All results below come from a machine-learned surrogate that estimates what the named method would give; none is a calculation or measurement. Some random noise has been added.

The surrogate r2SCAN+rVV10 functional places the work of separation for Cu(001)/TiO2-ended BaTiO3(001) (cubic perovskite structure) with 5.0e14 atoms/cm² of Mg between film and substrate (remark: this method failed a lab check: a work of adhesion's change between two substrates) at about 2.10 J/m².
According to surrogate r2SCAN+rVV10, the interfacial work of separation for the Na(110)/rock salt-type TaN(001) interface with 1.1e15 atoms/cm² of Al (remark: this method has passed no lab check, and failed one on pairs that react) equals about 1.40 J/m².
The relaxed interfacial work of separation obtained with surrogate r2SCAN for Ni(001)/N-ended ε-TaN-type TaN(11-21) with O at a coverage of 0.18 ML between film and substrate (remark: not checked against measurements) is 2.3 J/m2.
The surrogate r2SCAN+rVV10 functional places the relaxed work of adhesion for rock salt-type VC(001) coated with Bi(0001), with 8.8 atoms/nm² of B at the boundary (remark: this method has passed no lab check, and failed one on pairs that react) at 0.7 J/m2.
The short answer is that the surrogate r2SCAN+rVV10 work of separation after relaxation for the NiAl(110)/Ta2C(01-11) (anti-CdI2 structure) stack with N at 2/3 monolayer coverage between the layers (remark: this method has passed no lab check, and failed one on pairs that react) is 2.29 J/m2.
Note on Cu3Au(111) on rutile-type TiO2(110) with an amount of C equivalent to 0.19 ML trapped beneath the film (remark: this method failed a lab check: a work of adhesion's change between two substrates): relaxed separation energy per unit area with surrogate r2SCAN+rVV10 is 1.1 J/m2.
Note on Al3Sc(111)/IrO2(100) (rutile structure) with 0.65 ML of B between film and substrate (remark: not checked against measurements): relaxed adhesion energy (work per area to split the interface, minimized over which surface keeps the impurity) with surrogate r2SCAN is 3.5 J/m2.
The surrogate r2SCAN prediction for the work of separation (relaxed separated slabs minus the joined interface, per unit area, with the impurity on its preferred side) of an interface holding 2.9e14 atoms/cm² of Mg between NiAl(110) and N-ended Ta2N(-12-11) (ε-Fe2N structure) (remark: not checked against measurements) is 2.1 J/m2.
Going by surrogate r2SCAN+rVV10, the film-substrate work of separation (including relaxation, with the impurity remaining on the surface where it is more stable) for NiAl(110) on CrB-type TaB(111) with P at an areal density of 12.3 nm^-2 trapped beneath the film (remark: this method has passed no lab check, and failed one on pairs that react) should be 1.63 J/m².
The entry for the TiN(001)/Mo2C(111) (ζ-Fe2N structure) junction incorporating a sheet density of 1.0e15 C atoms per cm² (remark: not checked against measurements) records the surrogate r2SCAN relaxed work of separation (impurity left on the energetically preferred surface) as 0.7 J/m².
With the surrogate r2SCAN+rVV10 functional, the work of adhesion (energy per area to part the interface into relaxed surfaces, leaving the impurity where the energy is lower) for Pb(111) on Ta-ended 211 MAX-type Ta2AlC(0001) with 12.3 atoms/nm² of F between them (remark: this method has passed no lab check, and failed one on pairs that react) works out to 0.5 J/m2.
Based on surrogate r2SCAN+rVV10, the relaxed work of separation for Rh(111) on rock salt-type KBr(001) with C impurities at 1.2e15 cm⁻² trapped beneath the film (remark: this method failed a lab check: a work of adhesion's change between two substrates) is estimated at about 0.29 J/m².
[surrogate r2SCAN+rVV10] The separation energy per unit area (after relaxation, impurity kept on the side that minimizes the energy) for the Cr(110)/tetragonal zirconia-type HfO2(101) boundary decorated with F at 9.8 atoms per nm² (remark: this method failed a lab check: a work of adhesion's change between two substrates) is 1.39 J/m2.
For Pd(001) on Al2O3(11-20) (corundum structure) with an amount of O equivalent to 0.56 ML where the two meet (remark: not checked against measurements), we find the surrogate r2SCAN relaxed work of separation (cost per unit area of detaching the film, with the impurity on the more favourable face) to be 1.6 J/m².
The short answer is that the surrogate r2SCAN relaxed separation energy per unit area for a film of Au(001) on rutile-type OsO2(110) with an amount of Cl equivalent to 2/3 ML at the interface (remark: not checked against measurements) is 0.66 J/m2.
Surrogate r2SCAN+rVV10 | the interface between Fe(110) and NiGe(011) (MnP structure) containing Al at 9.4 atoms per nm² (remark: this method has passed no lab check, and failed one on pairs that react) | work of separation | 2.6 J/m²
When a film of Pd(111) on Ta2C(01-12) (anti-CdI2 structure) with a sheet density of 8.8e14 N atoms per cm² at the interface (remark: not checked against measurements) is treated with surrogate r2SCAN, the relaxed separation energy per unit area is 1.2 J/m2.
